Surrogate-model predictions

{"formula": "cuprite (Cu2O)", "case": "Re_Cu-V_O complex", "xc": "ML-estimated HSE06", "binding energy, neutral complex from neutral partners [eV]": 0.19}
{"formula": "HfZrO4", "case": "interstitially diffusing B in the +1 charge state, ordered ferroelectric", "xc": "surrogate r2SCAN", "migration energy [eV]": 1.13}
{"formula": "SiC", "case": "-1 state of Mo_C–V_C pair, 3C", "xc": "estimated HSE06", "migration enthalpy [eV]": 4.86}
{"formula": "wurtzite GaN", "case": "interstitially diffusing Cr [0]", "xc": "ML-predicted HSE06", "energy barrier for diffusion (excluding formation) [eV]": 1.72}
{"formula": "2H-WSe2", "case": "F replacing a Se atom paired with Zr on the W site", "xc": "ML-predicted HSE06", "remark": "shallow levels aren't counted", "E_C − ε(0/-1) [eV]": 1.26}
{"formula": "zinc-blende GaAs", "case": "Si atom occupying a Ga site beside Li replacing a Ga atom", "xc": "surrogate HSE06", "complex binding energy, Li_Ga(-2) + Si_Ga(+1) → Li_Ga–Si_Ga(-1) [eV]": 0.63}
{"formula": "hafnon, HfSiO4", "case": "first-neighbour pair formed by Re substituting for Si and substitutional N on the O site", "xc": "ML-estimated HSE06", "remark": "shallow levels aren't counted", "ε(0/-1) referenced to the valence band edge [eV]": 5.15}
{"formula": "rutile TiO2", "sg": "P42/mnm", "case": "1NN complex of the Co_i defect with substitutional Fe on the Ti site", "xc": "ML-estimated HSE06", "remark": "shallow levels aren't counted", "thermodynamic charge transition level (0/-1) from the valence band [eV]": 2.93}
{"formula": "Al2O3", "case": "interstitial I atom in charge state -1, corundum", "xc": "estimated r2SCAN", "migration barrier [eV]": 1.57}
{"formula": "SiGe", "sg": "F-43m", "case": "Mn migration by the interstitial mechanism, ordered zinc-blende, charge +2", "xc": "estimated HSE06", "activation energy for migration [eV]": 0.76}
{"formula": "diamond cubic Si", "case": "one Ni atom in an interstitial position with an extra Cr atom between lattice sites as its nearest neighbour", "xc": "estimated HSE06", "binding energy (positive if they attract) (between neutral defects) [eV]": 0.3}
{"formula": "monoclinic HfO2", "sg": "P21/c", "case": "nearest-neighbor pair of a vacant O site and P in place of one O atom", "xc": "ML-predicted HSE06", "remark": "shallow levels aren't counted", "energy of the +5/+3 transition above the valence band top [eV]": 1.82}
{"formula": "In2O3", "sg": "Ia-3", "case": "interstitial C atoms, q = 0, bixbyite", "xc": "surrogate r2SCAN", "migration energy [eV]": 1.97}
{"formula": "zircon-type ZrSiO4", "case": "Al-on-Zr substitution paired with substitutional Mo on the Zr site at nearest-neighbour distance", "xc": "ML-predicted HSE06", "Fermi-level-dependent binding energy at the valence band's top [eV]": -0.3}
{"formula": "Si2N2O", "sg": "Cmc21", "case": "Ti_Si-Y_Si pair", "xc": "ML-estimated HSE06", "remark": "shallow levels aren't counted", "location of ε(0/-1) above the valence band edge [eV]": 1.47}
{"formula": "Ge", "sg": "Fd-3m", "case": "Hf migration by the vacancy mechanism, diamond-cubic, on Ge's site, paired with a vacancy of Ge, charge 0", "xc": "ML-predicted r2SCAN", "diffusion barrier [eV]": 1.72}
{"formula": "rock-salt MgO", "case": "extra N atom between lattice sites directly beside S on the O sublattice", "xc": "surrogate HSE06", "remark": "shallow levels aren't counted", "+2/+1 ionization level above the VBM [eV]": 1.29}
{"formula": "YOF", "case": "Bi in interstitial configuration in the -1 charge state, rhombohedral", "xc": "ML-estimated r2SCAN", "kinetic barrier to long-range diffusion [eV]": 1.35}
{"formula": "hexagonal BN", "case": "Mo on B's site next to Sb on B's site", "xc": "ML-predicted HSE06", "binding energy (positive if they attract) (Mo_B(0) + Sb_B(0) → Mo_B–Sb_B(0)) [eV]": 0.93}
{"formula": "cubic Y2O3", "sg": "Ia-3", "case": "interstitial H as a nearest neighbour of K substituting for Y", "xc": "ML-predicted HSE06", "pair binding energy (K_Y(-2) + H_i(+1) → K_Y–H_i(-1)) [eV]": 0.87}
{"formula": "α-SnO", "sg": "P4/nmm", "case": "N interstitial beside substitutional Mg on the Sn sublattice", "xc": "surrogate HSE06", "binding energy for Mg_Sn(0) + N_i(-1) → Mg_Sn–N_i(-1) [eV]": 0.91}
{"formula": "TiC", "case": "substitutional K on the Ti sublattice diffusing with a Ti vacancy, rock-salt", "xc": "estimated r2SCAN", "migration barrier [eV]": 4.72}
{"formula": "beta-Ga2O3", "sg": "C2/m", "case": "nearest-neighbor pair of a Li_i interstitial and a Ga atom at an interstitial site", "xc": "ML-HSE06", "complex binding energy for total charge +2 [eV]": -0.13}
{"formula": "α-quartz SiO2", "case": "Fe on the Si sublattice paired with the Li interstitial at nearest-neighbour distance", "xc": "ML-estimated HSE06", "remark": "shallow levels aren't counted", "transition level below conduction band (+1/0) [eV]": 6.73}